Machine-learning estimates, not calculations

estimated r2SCAN+rVV10 predicts that the Cu$_{3}$Al (021) [Pmmn]/BaS$_{3}$ (100) [P$\bar{4}$2$_{1}$m] interface (remark: this method failed a lab check: work of separation) has a work of separation of 1.59 J m-2.